Surrogate-model predictions

formula & functional & remark & W_sep [J m-2] \\
\hline
ErMg (111) [Pm-3m]/molybdenum disilicide (001) [I4/mmm] junction & ML-predicted r2SCAN+rVV10 & - & 3.33 \\
TmAu (110) [Pm-3m]/RuGa2 (111) [Fddd] junction & ML-predicted r2SCAN+rVV10 & this method failed a lab check: work of separation & 2.57 \\
zinc (0001) [P63/mmc]/calcium molybdate (112) [I41/a] junction & ML-predicted r2SCAN+rVV10 & this method failed a lab check: work of separation & 0.46 \\
hafnium dodecaboride (100) [Fm-3m]/potassium triselenide (010) [Cmc21] junction & ML-predicted r2SCAN+rVV10 & this method failed a lab check: work of separation & 1.95 \\
Pbam PbZrO3(001) on P4/nmm ThOSe(001) & ML-predicted r2SCAN+rVV10 & - & 0.77 \\
niobium nitride (100) [Fm-3m]/lithium (111) [Im-3m] junction & ML-predicted r2SCAN+rVV10 & - & 1.8 \\
Pm-3m BaSnO3(110) on Pnma LaInO3(100) & ML-predicted r2SCAN+rVV10 & - & 2.92 \\
zirconium disilicide (010) [Cmcm]/InGaAs2 (001) [P-4m2] [zincblende (100)] junction & ML-predicted r2SCAN+rVV10 & this method failed a lab check: work of separation & 2.11 \\
chromium monoboride (021) [Cmcm]/titanium diboride (10-12) [P6/mmm] junction & ML-predicted r2SCAN+rVV10 & - & 5.65 \\
gadolinium antimonide (100) [Fm-3m]/scandium oxysulfide (0001) [P63/mmc] junction & ML-predicted r2SCAN+rVV10 & this method failed a lab check: work of separation & 0.97 \\
Pm-3m KTaO3(110) on C2/m Ga2O3(100) & ML-predicted r2SCAN+rVV10 & - & 0.78 \\
yttrium monoselenide (100) [Fm-3m]/ZrPtGe (101) [Pnma] junction & ML-predicted r2SCAN+rVV10 & - & 1.83 \\
lanthanum (111)/Ti-terminated 211 MAX-type titanium tin carbide (0001) stack & ML-predicted r2SCAN+rVV10 & this method has passed no lab check, and failed one on pairs that react & 2.68 \\
PrMg (110) [Pm-3m]/ruthenium monosilicide (110) [P213] junction & ML-predicted r2SCAN+rVV10 & this method failed a lab check: work of separation & 3.16 \\
P63/mmc Tl(10-10) on Fm-3m ScAs(100) & ML-predicted r2SCAN+rVV10 & - & 0.76 \\
SrPd2 (100) [Fd-3m]/scandium vanadate (101) [I41/amd] junction & ML-predicted r2SCAN+rVV10 & this method failed a lab check: work of separation & 1.77 \\